{"compound": "KGdSiSe4", "space_group": "P21", "method": "ML-r2SCAN+rVV10 shifted to the HSE06 gap", "limiting efficiency of a 0.5-micrometre-thick solar cell based on the direct absorption spectrum [%]": 2.9}
{"compound": "Y2Au4Pt3Al", "space_group": "P-4m2", "method": "ML-r²SCAN", "density of states at the Fermi level with spin-orbit coupling [per eV per atom]": 0.397}
{"compound": "BaCaMg4Sb2As4P2", "space_group": "P-1", "method": "ML-r2SCAN with spin–orbit coupling", "spin splitting of the conduction band [meV]": 0.0}
{"compound": "MnInAlS4", "space_group": "I-4", "method": "ML-r2SCAN+rVV10 and PBEsol+U", "maximum longitudinal piezoelectric strain coefficient [pC/N]": 4.8}
{"compound": "ScOsBF", "space_group": "P4/nmm", "method": "ML-r²SCAN", "Debye temp. [K]": 416}
{"compound": "W3Ir5", "space_group": "Cmmm", "method": "ML-r²SCAN", "cell volume per atom [Å3/atom]": 14.7}
{"compound": "Ca3LaAs4P4Pd8", "space_group": "P1", "method": "ML-r²SCAN", "interband contribution to ε_2 at 0.5 eV": 48}
{"compound": "SrCdCu2O4", "space_group": "I4/mmm", "method": "ML-r²SCAN", "modulus of elasticity [GPa]": 157}
{"compound": "Na6In4Ga2Si3Se18", "space_group": "P63/m", "method": "ML-r2SCAN+rVV10", "hydrostatic pressure coefficient of the energy gap [meV/GPa]": 36}
{"compound": "C13H12N2O3", "space_group": "P-1", "method": "ML-r2SCAN+rVV10 shifted to the HSE06 gap", "Δn at 589 nm": 0.57}
{"compound": "Li2PaS3", "space_group": "C2/m", "method": "ML-r2SCAN shifted to the HSE06 gap", "static index of refraction (electronic only)": 2.32}
{"compound": "(CH4)2Mg2O8", "space_group": "Pmn21", "method": "ML-r2SCAN+rVV10", "F_vib including zero-point energy at 298 K [meV/atom]": 165}
{"compound": "Sr3RhGa3Si2", "space_group": "P4_2/mcm", "method": "ML-r²SCAN", "interband contribution to ε_2 at 0.5 eV": 20.8}
{"compound": "Sr3In6Te22Ir3Pt3", "space_group": "R-3m", "system": "neutral In vacancy (VIn), In-rich limit", "method": "ML-r²SCAN", "Δμ_tot [Bohr magnetons]": 0.00}
{"compound": "ScVAu6", "space_group": "P4/mmm", "method": "ML-r²SCAN", "max. atomic-sphere spin moment m_s [Bohr magnetons]": 2.55}
{"compound": "Li5Mo2O6", "space_group": "C2/c", "method": "ML-r²SCAN", "predicted smallest direct band-gap energy E_g,dir [eV]": 0.79}
{"compound": "SiHgCu2Sb2", "space_group": "P-3m1", "method": "ML-r2SCAN+rVV10", "absorption cross section per unit volume of a small sphere in water from 700 to 1350 nm [μm²/μm³]": 3.48}
{"compound": "Rh2Co", "space_group": "Cmcm", "method": "ML-r²SCAN", "magnitude of the spin polarization at the Fermi level [%]": 5.4}
{"compound": "ScGaTeO6", "space_group": "P321", "method": "ML-r2SCAN+rVV10", "predicted direct gap E_g,dir with spin-orbit coupling included [eV]": 3.82}
{"compound": "Tl4Pb4Sn", "space_group": "I4/mmm", "method": "ML-GGA-PBEsol", "total DOS at the Fermi energy [per eV per atom]": 0.486}
{"compound": "Zr6Ni10B4CSe", "space_group": "P-4m2", "method": "ML-r²SCAN", "ρλ product along the best axis [×10⁻¹⁶ Ω m²]": 12.2}
{"compound": "Fe2Ag5F13", "space_group": "P6_3/mmc", "method": "ML-r²SCAN", "spin polarisation P(E_F) [%]": 88}
{"compound": "V3Bi", "space_group": "Pm-3n", "method": "ML-r²SCAN", "E_coh [eV/atom]": 4.05}
{"compound": "Cu2O3", "space_group": "Fdd2", "method": "ML-r²SCAN", "maximum longitudinal piezoelectric coefficient e_33* [C/m²]": 0.29}
{"compound": "CuCrMo2O8", "space_group": "C2/c", "method": "ML-r²SCAN", "gravimetric heat capacity at constant volume (298 K) [J/g·K]": 0.510}
{"compound": "Fe3NiSi4", "space_group": "P-62m", "method": "ML-r²SCAN", "plasma frequency along the direction where it is highest [eV]": 3.11}
{"compound": "Ni2MgO3", "space_group": "Pmmn", "system": "at a temperature of 300 K", "method": "ML-r²SCAN", "coherence contribution to lattice thermal conductivity in percent": 1.5}
{"compound": "bismuth indate", "space_group": "P6_3/mcm", "method": "ML-r²SCAN", "E_coh [eV/atom]": 4.12}
{"compound": "Zr2Ir4Ga3C3", "space_group": "C2/c", "method": "ML-r²SCAN", "DOS at the Fermi level [per eV per atom]": 0.351}
{"compound": "Li2Sn(OH)6", "space_group": "P-31m", "method": "ML-HSE", "predicted smallest direct band-gap energy E_g,dir [eV]": 5.81}
{"compound": "LaInF6", "space_group": "P4_2/m", "method": "ML-r²SCAN", "ab-plane hole mass [m_e]": 9.6}
{"compound": "MoNi6Fe", "space_group": "P4/mmm", "method": "ML-r²SCAN", "resistivity–mean free path product (ρλ) [×10⁻¹⁶ Ω m²]": 15.8}